Machine-learning estimates, not calculations

Within ML-estimated r²SCAN+rVV10, P63/mmc Lu(0001) on P4/mmm MnGa(001) is found to have a work of separation (WoS) of 3.33 J/m². Within ML-estimated r²SCAN+rVV10, Ga(010) on BaO-ended BaTiO3(001) (cubic perovskite structure) (remark: this method failed a lab check: a work of adhesion's change between two substrates) is found to have an interfacial cleavage energy of 0.59 J/m². Ir2Si(100) on a Cu3VSe4(100) substrate was studied in ML-estimated r²SCAN+rVV10 (remark: this method failed a lab check: work of separation), where its work of separation (WoS) equals 2.01 J/m². Within ML-estimated r²SCAN+rVV10, P21/m Nb2Se3(10-1) on P42/mnm SnO2(110) (remark: this method failed a lab check: work of separation) is found to have a work of separation (WoS) of 0.59 J/m². Mo2GaC(0001) on a KF(100) substrate was studied in ML-estimated r²SCAN+rVV10 (remark: this method failed a lab check: work of separation), where its work of separation (WoS) equals 0.5 J/m². P42/mnm MgSb2O6(001) on R-3 BaSnF6(10-10) was studied in ML-estimated r²SCAN+rVV10, where its work of separation (WoS) equals 0.66 J/m². Within ML-estimated r²SCAN+rVV10, C2/m TaSb2(10-1) on Fm-3m MgS(100) (remark: this method failed a lab check: work of separation) is found to have a work of separation (WoS) of 0.3 J/m². AgScO2(01-12) on a HgCdTe2(001) [zincblende (100)] substrate was studied in ML-estimated r²SCAN+rVV10, where its work of separation (WoS) equals 0.47 J/m². Within ML-estimated r²SCAN+rVV10, CuGaS2(101) on a CdF2(110) substrate is found to have a work of separation (WoS) of 1.05 J/m². PtIn2(110) on a Cu2SnS3(010) substrate was studied in ML-estimated r²SCAN+rVV10 (remark: this method failed a lab check: work of separation), where its work of separation (WoS) equals 1.19 J/m². Within ML-estimated r²SCAN+rVV10, CaAg(010) on a HoTl(100) substrate is found to have a work of separation (WoS) of 1.63 J/m². Within ML-estimated r²SCAN+rVV10, Ta6S(001) on a NiSi3P4(102) substrate (remark: this method failed a lab check: work of separation) is found to have a work of separation (WoS) of 4.39 J/m².